All results below come from a machine-learned surrogate that estimates what the named method would give; none is a calculation or measurement. Some random noise has been added.

Result for a vacancy with two Bi on neighbouring lattice sites in Si with an extra Zn atom between lattice sites attached (remark: all defects neutral), surrogate HSE06 level, interstitial trapping energy: about 3.8 eV.
For N on Se's site next to interstitial Cu in 2H-WSe2 (P63/mmc), the pairing energy (positive if bound) for neutral pair from neutral constituents at the surrogate HSE06 level of theory is 1.78 eV.
The surrogate HSE06 number for the binding energy E_b (neutral defects, isolated defects minus complex) of interstitial C next to interstitial Cr in zinc-blende SiGe (F-43m, an ordered alloy) is 1.45 eV.
For a complex of an In atom occupying a Si lattice site and a vacancy on the Ge sublattice in zinc-blende Si0.5Ge0.5 (F-43m, No. 216, modeled as an ordered alloy), we find the surrogate HSE06 E_bind for neutral pair from neutral constituents (isolated defects minus complex) to be about 1.41 eV.
The entry for the complex formed by boron incorporated on the germanium sublattice and calcium incorporated on the germanium sublattice in zinc-blende Si0.5Ge0.5 (No. 216, an ordered alloy) records the surrogate HSE06 Eb (neutral defects, positive = bound) as 0.8 eV.
For the Cu_i defect added to a vacant site bordered by two Si in substitutional positions in diamond-cubic Ge (#227), the interstitial binding energy (relative to the existing neutral cluster and a distant neutral interstitial, positive if bound) expected from surrogate HSE06 is 3.8 eV.
Property: association energy (neutral pair from neutral constituents, energy cost of separating the pair); system: the (In_Ge + Mn_Ge) complex in zinc blende SiGe (an ordered alloy); surrogate HSE06 value: about 0.4 eV.
Estimated binding energy (positive if they attract) (between neutral defects) for a vacancy–Te defect pair (V(O)–Te(O)) in alpha-quartz SiO2 (P3_221) (surrogate HSE06): about 0.5 eV.
Going by surrogate r²SCAN, the interfacial segregation energy for the Zr3Si2/germanium(110) heterointerface hosting the Si_Ge substitutional defect (remark: an idealized interface) should be -0.2 eV.
Surrogate HSE06 | an Ag–Cr defect pair (Ag_B–Cr_i) in hexagonal BN | binding energy (positive if they attract) (between neutral defects) | 6.6 eV
For reference, the surrogate r²SCAN segregation energy (energy change on moving the dopant from inside the semiconductor to its most stable interface site) for As at a site normally held by Si placed at the Ni3Ge-on-silicon(111) interface (remark: an idealized interface) is -0.7 eV.
If you need the pairing energy (energy cost of separating the pair) for neutral defects for a hafnium–manganese defect pair (Hf_i–Mn_i) in zinc-blende Si0.5Ge0.5 (chemically ordered alloy), surrogate HSE06 gives 0.7 eV.
As for the Al(Zn)-Ge(Zn) associate in cubic ZnTe, the binding energy Eb for neutral defects (energy cost of separating the pair) with surrogate HSE06 comes out at 0.91 eV.
Next is a substitutional Pd impurity at the Ge site complexed with a substitutional Co impurity at the Si site in zinc-blende SiGe (F$\bar{4}$3m, modeled as an ordered alloy), where surrogate HSE06 puts the binding energy (positive if they attract) (between neutral defects) at about -0.1 eV.
Density functional theory with surrogate HSE06 puts the binding energy (positive if they attract) (between neutral defects) for interstitial Fe next to interstitial Ru in diamond cubic Si (Fd-3m) at 1.2 eV.
